# Values estimated by a neural network for possibly hypothetical materials (not simulated directly)

## BeSnAsP (Cc), (010) surface plane
ML-r2SCAN meta-GGA results
IP: 5.29 eV

## K4BeBiAs (P21/m), (001) surface plane
ML-r2SCAN+rVV10 results
IP: 2.20 eV

## Cs3Sc2TaNb2In4O18 (C2/c), (001) surface
ML-r2SCAN+rVV10 results
IP: 4.27 eV

## LaCuOTe (P21/m), (11-2) surface
ML-r2SCAN+rVV10 results
IP: 3.87 eV

## NaTlGaCuO3 (Pm), (10-2) surface plane
ML-r2SCAN+rVV10 results
IP: 4.15 eV

## SrCaBN2Cl (Pnma), (101) surface plane
ML-r2SCAN meta-GGA results
IP: 3.96 eV

## C13H15NO4S (P21), (102) surface plane
ML-r2SCAN+rVV10 results
IP: 5.72 eV

## C16H12O2 (P21), (001) surface
ML-r2SCAN+rVV10 results
IP: 5.20 eV

## Ag2MnSnTe4 (I-42m), (110) surface
ML-r2SCAN meta-GGA results
IP: 5.50 eV

## Tl2ScSbSe4 (R-3m), (0001) surface plane
ML-r2SCAN meta-GGA results
IP: 3.83 eV

## K4FeTe3 (C2/m), (001) surface
ML-r2SCAN meta-GGA results
IP: 2.63 eV

## FeTaO4 (P-421m), (110) surface plane
ML-r2SCAN+U results
IP: 7.58 eV

## Sr2OS (Pmmn), (010) surface
ML-r2SCAN meta-GGA results
IP: 3.81 eV

## Zn6TiO8 (Cmcm), (120) surface plane
ML-r2SCAN meta-GGA results
IP: 5.74 eV

## MnMoO4 (P21/c), (12-2) surface
ML-r2SCAN+U results
IP: 6.27 eV

## SnAs2O7 (C2), (100) surface plane
ML-r2SCAN meta-GGA results
IP: 8.73 eV

## CuAl5Se8 (P-1), (1-10) surface
ML-r2SCAN+rVV10 results
IP: 5.48 eV

## SrBi6V4O20 (P-1), (001) surface plane
ML-r2SCAN meta-GGA results
IP: 6.20 eV

## CVO4 (P21/c), (011) surface
ML-r2SCAN meta-GGA results
IP: 6.73 eV

## Sr3TiO5 (P4/ncc), (100) surface plane
ML-r2SCAN meta-GGA results
IP: 3.52 eV

## BeCdHgTe3 (C2/c), (31-1) surface plane
ML-r2SCAN+rVV10 results
IP: 5.41 eV

## RaSiH6 (R-3m), (01-18) surface plane
ML-r2SCAN meta-GGA results
IP: 5.18 eV

## C19H13BrO (P-1), (01-2) surface plane
ML-r2SCAN meta-GGA results
IP: 5.44 eV

## K9Ho6Sb7Te24 (C2/m), (001) surface
ML-r2SCAN+rVV10 results
remark: 4f levels left out
IP: 4.67 eV